Rough figures, taken from calculations and perturbed at random

approximate HSE06 predicts that the La_Hf-F_i pair in monoclinic HfO2 (P21/c) (remark: F_i can rearrange into a lower defect) has a binding energy for La_Hf(-1) + F_i(-1) → La_Hf–F_i(-2) of 0.31 eV.
approximate HSE06 gives substitutional Ca on the Zr site next to C occupying one O site in monoclinic ZrO2 a stabilization energy of the pair in C_O(0) + Ca_Zr(-2) → C_O–Ca_Zr(-2) of 0.21 eV.
approximate HSE06 predicts that a nearest-neighbor pair of sulfur on the oxygen site and a fluorine atom occupying an oxygen site in β-Ga2O3 (C2/m) has a binding energy for all-neutral constituents of 0.35 eV.
approximate HSE06 gives S on the O sublattice paired with one Al atom in place of a host Si atom at nearest-neighbour distance in quartz (SiO2) (P3221) (remark: Al_Si–S_O(+3) may not be converged; S_O(+2) may not be converged; the host may rearrange around S_O(+2)) an association energy for Al_Si(+1) + S_O(+2) → Al_Si–S_O(+3) of 4.01 eV.
approximate HSE06 gives a complex of O on the C site and S replacing a C atom in 4H-SiC (remark: O_C–S_C(+4) may not be converged) a Fermi-level-dependent binding energy at the valence band's top of -1.65 eV.
approximate HSE06 gives B on the Si site next to substitutional B on the Si sublattice in silicon an energy gain upon B_Si(-1) + B_Si(-1) → B_Si–B_Si(-2) of -1.22 eV.
approximate HSE06 gives the O_i defect in the first coordination shell of the Zr_In substitutional defect in cubic In2O3 a fixed-charge binding energy (q = +2) of 0.11 eV.
approximate HSE06 predicts that C on As's site next to Ga on As's site in zinc-blende GaAs has a binding energy (positive if they attract) (C_As(-1) + Ga_As(0) → C_As–Ga_As(-1)) of 0.39 eV.